{"formula": "Au3In2Sn2", "sg": "C2/m", "case": "(31-2) slab", "xc": "ML-r²SCAN", "work function [eV]": 4.29}
{"formula": "VW3O8", "sg": "Amm2", "case": "at 300 kelvin", "xc": "ML-r2SCAN+U", "isotopically pure lattice thermal conductivity [W/(m K)]": 26.8}
{"formula": "Li2Pa2Te3S3", "sg": "P-1", "xc": "ML-r2SCAN+rVV10", "electron effective mass [m_e]": 10.5}
{"formula": "Ti2Pt", "sg": "I4/mmm", "xc": "ML-r²SCAN", "mean linear thermal expansion at 300 K [ppm/K]": 9.1}
{"formula": "PuTa3Bi6", "sg": "Pmmm", "xc": "ML-r2SCAN+rVV10", "plasma frequency [eV]": 2.53}
{"formula": "InAsSe3", "sg": "P-1", "xc": "ML-HSE06+D3", "formation energy [eV/atom]": -0.35}
{"formula": "GaAs0.25P0.75/In0.625Al0.125Ga0.25As0.25P0.75 interface grown on GaAs(001)", "xc": "ML-HSE06 with spin–orbit coupling", "remark": "this method failed a lab check", "hole barrier from the first layer into the second [eV]": 0.09}
{"formula": "P63/mmc Ti(0001) on Fm-3m PbSe(100)", "xc": "ML-r2SCAN+rVV10 with HSE06 band edges", "remark": "this method failed a lab check", "electron barrier [eV]": -0.04}
{"formula": "VGe2 contact to AlN(000-1)", "xc": "ML-r²SCAN", "interface energy [J/m²]": 2.30}
{"formula": "a-Ge-Se-Si (30 at.% Se and 9 at.% Si, balance Ge)", "xc": "ML-r2SCAN with HSE06's shift", "remark": "a learned potential made the glass; this method failed a lab check", "predicted Tauc gap [eV]": 0.63}
{"formula": "Th2Si3Ge3", "sg": "P21212", "xc": "ML-PBEsol", "shear modulus [GPa]": 57}
{"formula": "Sr2Cu2CoO2Te2", "sg": "I4/mmm", "case": "(103) surface, from the bulk band edges", "xc": "ML-HSE06", "ionization potential [eV]": 4.44}
{"formula": "tetragonal MnPt(110) on a tetragonal ScVO4(101) substrate", "xc": "ML-r2SCAN+rVV10 with HSE06 band edges", "remark": "this method failed a lab check", "electron barrier [eV]": 0.42}
{"formula": "BaPbS3", "sg": "Pnma", "case": "point defect C_S", "xc": "ML-r2SCAN+rVV10 with HSE06 band edges", "remark": "further charges may be stable", "transition level above valence band (0/-1) [eV]": 0.96}
{"formula": "cubic CoO(100)/orthorhombic GeS(100) junction, lattice match 2", "xc": "ML-r2SCAN+rVV10", "remark": "this method failed a lab check", "work of separation [J/m²]": 0.69}
{"formula": "AlTiTaN4", "sg": "I212121", "xc": "ML-r²SCAN", "bulk modulus [GPa]": 248}
{"formula": "TiH2 on Si(110), with segregated Ba", "xc": "ML-r²SCAN", "interface energy [J/m²]": 0.85}
{"formula": "Fm-3m ScSe(100) on Cmcm Fe3Al2Si4(010)", "xc": "ML-r2SCAN+rVV10", "remark": "this method failed a lab check", "work of separation [J/m²]": 1.89}
{"formula": "V4AlRhC2", "sg": "P-6m2", "case": "(0001) slab", "xc": "ML-r²SCAN", "adsorption energy of S by r2SCAN [eV]": -3.53}
{"formula": "Co-P-Zr metallic glass (14 at.% P and 8 at.% Zr, balance Co)", "xc": "ML-r²SCAN", "remark": "a learned potential made the glass; the modulus is about 15% above a fully relaxed glass's", "Young's modulus [GPa]": 156}
{"formula": "ThSc2Mg", "sg": "P4/mmm", "case": "(101) slab", "xc": "ML-r²SCAN", "work function [eV]": 3.36}
{"formula": "amorphous aluminum lanthanum magnesium oxide (Al0.63La0.19Mg0.18O1.41)", "xc": "ML-r2SCAN+rVV10", "remark": "a learned potential made the glass", "density [g/cm³]": 3.90}
{"formula": "Pb2Ti3O8", "sg": "C2/m", "case": "point defect H_i, in the growth environment that most promotes this defect", "xc": "ML-r2SCAN+rVV10 with HSE06 band edges", "remark": "further charges may be stable", "formation energy with Fermi level in mid gap [eV]": 0.50}
{"formula": "Zr solute in Al at 700 K", "xc": "ML-r²SCAN", "free energy of segregation to grain boundaries [eV]": -0.43}
{"formula": "a-Se-C-Sb (36 at.% C and 21 at.% Sb, balance Se)", "xc": "ML-r2SCAN+rVV10", "remark": "a learned potential made the glass", "formation energy [eV/atom]": -0.19}
{"formula": "a-SiO2/(Eu,Tm)Ox/a-HfO2 (Eu:Tm = 50:50 in the interlayer)", "xc": "ML-r²SCAN", "remark": "a learned potential made the glass; this method failed a lab check; the HfO2 is largely crystalline", "threshold shift [V]": -0.353}
{"formula": "K2CaB(C2O4)4·8H2O", "sg": "I-4", "xc": "ML-r2SCAN+rVV10", "hole mass [m_e]": 17.1}
{"formula": "ZrPd9In2", "sg": "R-3m", "case": "neutral point defect V_Pd, Pd-rich conditions", "xc": "ML-r²SCAN", "formation energy [eV]": 1.04}
{"formula": "amorphous Si41B33N26 oxide", "xc": "ML-r2SCAN with HSE06's shift", "remark": "a learned potential made the glass; this method failed a lab check", "predicted Tauc gap [eV]": 5.22}
{"formula": "Cs2CaSn2S4", "sg": "C2/m", "xc": "ML-r2SCAN+rVV10", "electron effective mass [m_e]": 0.45}
{"formula": "Ba5P3", "sg": "P63/mcm", "case": "(21-32) slab", "xc": "ML-r²SCAN", "surface energy [J/m2]": 0.49}
{"formula": "K4Rb3V4Sn3Cl24", "sg": "P21", "xc": "ML-r2SCAN+U+rVV10", "electron effective mass [m_e]": 14.3}